Values estimated by a neural network for real and hypothetical materials (not calculations)

| Formula | Symmetry | System | Theory | Remark | Result |
|---|---|---|---|---|---|
| Na2Mg(BrO4)2·4H2O | P21/c | - | ML-HSE | - | estimated band-gap energy 5.58 eV |
| BiZr on amorphous HfSiO4 | - | - | ML-r²SCAN | a learned potential made the glass | work of separation with slabs frozen at the interface geometry 0.51 J/m2 |
| AgNa₃Np₂Te₄ | Pmn2₁, no. 31 | - | ML-r²SCAN | - | r2SCAN-calculated ε_inf 7.62 |
| Ca₂NiO₆U | Fm3̄m, no. 225 | - | ML-r2SCAN+U, with HSE06's ε∞ | - | static k value 17.3 |
| CdMg₂STe₂ | Pmn2₁, no. 31 | - | ML-HSEsol | - | static k value 8.0 |
| SSc₂SeTe | Pbcn, no. 60 | - | ML-r2SCAN+rVV10 | - | electron effective mass m* 1.09 m_0 |
| BiO₇Y₃(1 1 0) surface | Cmcm, no. 63 | from the bulk band edges | ML-r²SCAN | - | ionization potential 6.31 eV |
| La₂MnSb₄(1 0 1) surface | P4̄m2, no. 115 | - | ML-r²SCAN | - | workfunction 4.16 eV |
| crystalline HfYN₂/HfO₂, with 7 interfacial O atoms per nm² | - | - | ML-r²SCAN | a learned potential made the glass | work of separation with slabs frozen at the interface geometry 4.07 J/m2 |
| VB2 on ZnO(0001) | - | - | ML-r2SCAN with HSE06 band edges | this method failed a lab check | Schottky barrier height for electrons -0.43 eV |
| CrMgO₁₂Ra₄ | Cmc2₁, no. 36 | - | ML-r2SCAN+U | - | mh* 7.1 m_0 |
| Sc3Zn2Ga3Ni2Mo12 | Pmm2 | - | ML-r²SCAN | - | E_f -0.16 eV per atom |